| compound | functional | work function difference (film minus the substrate) [eV] |
|---|---|---|
| Cmmm BiTi8O7(010) on P6/mmm TaB2(10-11) | ML-r2SCAN+rVV10 | -1.31 |
| CsCl-type NdZn(111)/fcc Au(111) interface | ML-r2SCAN+rVV10 | -2.13 |
| Pnma SrNbO3(100) on Pm-3m ZrRu(110) | ML-r2SCAN+rVV10 | -1.55 |
| cubic Ca(100)/cubic YSb(100) interface | ML-r2SCAN+rVV10 | -1.22 |
| hexagonal C(0001)/L12 NbIr3(110) interface, fit 3 | ML-r2SCAN+rVV10 | -0.22 |
| CsCl-type ThTe(110)/tetragonal MnAl(201) interface | ML-r2SCAN+rVV10 | -1.71 |
| bcc Li(100)/β-Mn-type Mo3Al2C(100) interface, fit 2 | ML-r2SCAN+rVV10 | -1.24 |
| bcc Li(100)/cubic MgPd(110) interface | ML-r2SCAN+rVV10 | -1.13 |
| P63/mmc Mo2GaC(10-12) on Fm-3m Cu(100), fit 2 | ML-r2SCAN+rVV10 | -0.38 |
| Im-3m Fe(111) on Fm-3m Cu(111) | ML-r2SCAN+rVV10 | -1.03 |
| fcc Al(100)/hexagonal YB2(10-11) interface, fit 2 | ML-r2SCAN+rVV10 | 1.07 |
| fcc Al(100)/cubic HfRu(100) interface | ML-r2SCAN+rVV10 | 0.17 |
| I41/amd Sn(100) on Pm-3m TbHg(111) | ML-r2SCAN+rVV10 | 0.99 |
| hexagonal SrAg5(0001)/hexagonal TaB2(10-11) interface | ML-r2SCAN+rVV10 | -0.51 |
| tetragonal NbP(001)/fcc Cu(100) interface, fit 3 | ML-r2SCAN+rVV10 | -0.39 |
| rhombohedral Pd20Te7(11-20)/tetragonal MoO2(100) interface, fit 3 | ML-r2SCAN+rVV10 | -1.51 |